{"compound": "Ti0.67Mg0.26Zr0.07O1.74 glass", "method": "ML-r2SCAN+rVV10", "remark": "a learned potential made the glass", "average cation coordination number": 5.61}
{"compound": "titanium boron zirconium oxynitride glass (B/(Ti+B+Zr) = 0.27, Zr/(Ti+B+Zr) = 0.1, N/(N+O) = 0.1)", "method": "ML-r2SCAN+rVV10", "remark": "a learned potential made the glass", "average cation coordination number": 5.03}
{"compound": "silicon aluminum oxynitride glass (Al/(Si+Al) = 0.41, N/(N+O) = 0.06)", "method": "ML-r2SCAN+rVV10", "remark": "a learned potential made the glass", "average cation coordination number": 4.11}
{"compound": "amorphous In78Ge22 oxide", "method": "ML-r2SCAN+rVV10", "remark": "a learned potential made the glass", "average cation coordination number": 5.43}